Estimated by a model fitted to DFT

Calculations on Ag on In's site next to interstitial Cu in bixbyite In2O3 (Ia-3) with estimated hybrid DFT (HSE06) (remark: shallow levels aren't counted) yield a trap level E_t − E_v (0/+) of 1.32 eV.

With ML-predicted hybrid DFT (HSE06), we obtain for a complex of zinc-site silver and gallium-site sodium in GaInO4Zn (P2/m, No. 10) (ordered alloy) an E_bind ((Ag_Zn-Na_Ga) (q = -1) from Ag_Zn (q = 0) + Na_Ga (q = -1), energy released on pairing) of 0.35 eV.

With surrogate hybrid DFT (HSE06), we obtain for a complex of gallium-site tantalum and gallium-site titanium in zinc-blende AsGa (F-43m, No. 216) an E_bind ((Ta_Ga-Ti_Ga) (q = 0) from Ta_Ga (q = 0) + Ti_Ga (q = 0), energy released on pairing) of 0.2 eV.

With surrogate hybrid DFT (HSE06), we obtain for Hf on Ga's site next to O on As's site in CuAu-I ordered InGaAs2 (P-4m2) (an ordered alloy) an E_bind ((Hf_Ga-O_As) (q = +2) from Hf_Ga (q = +1) + O_As (q = +1), energy released on pairing) of 0.04 eV.

Calculations on a complex of zirconium-site lutetium and zirconium-site tantalum in monoclinic O2Zr with ML-estimated hybrid DFT (HSE06) (remark: shallow levels aren't counted) yield a trap level E_t − E_v (-/0) of 4.76 eV.

With ML-predicted hybrid DFT (HSE06), we obtain for a complex of magnesium on a lattice site and vanadium at an interstitial site in cubic diamond (C) an E_bind (Fermi energy at the valence band edge, energy released on pairing) of 2.59 eV.

With ML-DFT (r2SCAN), we obtain for interstitial silicon diffusion in tetragonal OSn (P4/nmm, No. 129) (doubly negative) a migration barrier of 0.85 eV.

Calculations on the bismuth–vacancy pair in diamond-cubic Ge with ML-predicted hybrid DFT (HSE06) yield an E_bind ((Bi_Ge-V_Ge) (q = -3) from Bi_Ge (q = +1) + V_Ge (q = -4), energy released on pairing) of 1.75 eV.

Calculations on B on Al's site next to Hf on Al's site in θ-Al2O3 (C2/m) with ML-estimated hybrid DFT (HSE06) (remark: shallow levels aren't counted) yield a trap level E_t − E_v (-/0) of 5.53 eV.

With ML-predicted hybrid DFT (HSE06), we obtain for C on O's site next to Fe on Si's site in Si2N2O (Cmc21) (remark: shallow levels aren't counted) a trap depth E_c − E_t (-/0) of 4.18 eV.

With surrogate hybrid DFT (HSE06), we obtain for a complex of gallium-site tin and chlorine at an interstitial site in monoclinic Ga2O3 (remark: shallow levels aren't counted) a trap level E_t − E_v (0/+) of 3 eV.

With ML-estimated hybrid DFT (HSE06), we obtain for a complex of aluminum-site lithium and aluminum-site lutetium in w-AlN (remark: shallow levels aren't counted) a trap level E_t − E_v (-/0) of 1.17 eV.

Calculations on a complex of palladium on a lattice site and a silicon self-interstitial in diamond cubic Si (Fd-3m, No. 227) with ML-estimated hybrid DFT (HSE06) (remark: shallow levels aren't counted) yield a trap level E_t − E_v (+/2+) of 0.15 eV.

With ML-estimated hybrid DFT (HSE06), we obtain for a complex of zinc-site rhenium and manganese at an interstitial site in sphalerite TeZn an E_bind ((Re_Zn-Mn_i) (q = -1) from Re_Zn (q = -1) + Mn_i (q = 0), energy released on pairing) of 0.63 eV.

Calculations on a complex of hafnium-site rhenium and hafnium-site titanium in ferroelectric orthorhombic HfO2 with ML-hybrid DFT (HSE06) (remark: shallow levels aren't counted) yield a trap level E_t − E_v (+/2+) of 2.7 eV.

Calculations on a complex of indium-site strontium and indium-site yttrium in zinc-blende InP with ML-estimated hybrid DFT (HSE06) (remark: shallow levels aren't counted) yield a trap level E_t − E_v (-/+) of 0.1 eV.

With ML-predicted hybrid DFT (HSE06), we obtain for B on Zr's site next to N on O's site in HfZrO4 (Pc) (an ordered alloy) an E_bind (neutral defects, energy released on pairing) of 2.15 eV.

With estimated hybrid DFT (HSE06), we obtain for interstitial antimony diffusion in garnet Al5O12Y3 (Ia-3d, No. 230) (triply positive) a migration barrier of 1.35 eV.

Calculations on Pt migration by the interstitial mechanism in CdTe (F-43m) (zinc-blende, charge +2) with ML-estimated DFT (r2SCAN) yield a migration barrier of 0.82 eV.

Calculations on a complex of a gallium-on-antimony antisite and gallium-site yttrium in GaSb-I with ML-hybrid DFT (HSE06) (remark: shallow levels aren't counted) yield a trap depth E_c − E_t (-/0) of 0.56 eV.

Calculations on a complex of nitrogen-site fluorine and a nitrogen self-interstitial in wurtzite GaN (P63mc, No. 186) with estimated hybrid DFT (HSE06) yield an E_bind ((F_N-N_i) (q = +1) from F_N (q = +2) + N_i (q = -1), energy released on pairing) of 3.03 eV.

With ML-predicted hybrid DFT (HSE06), we obtain for a complex of carbon-site magnesium and fluorine at an interstitial site in 4H-CSi (P63mc, No. 186) (remark: shallow levels aren't counted) a trap level E_t − E_v (2-/-) of 2.31 eV.

Calculations on a complex of scandium-site carbon and vanadium at an interstitial site in cubic O3Sc2 (Ia-3, No. 206) with surrogate hybrid DFT (HSE06) yield an E_bind ((C_Sc-vanadium_i) (q = 0) from C_Sc (q = -1) + vanadium_i (q = +1), energy released on pairing) of 3.06 eV.

With estimated DFT (r2SCAN), we obtain for Zr migration by the vacancy mechanism in BeO (P63mc) (wurtzite, on Be's site, paired with a vacancy of Be, charge 0) a migration barrier of 2.97 eV.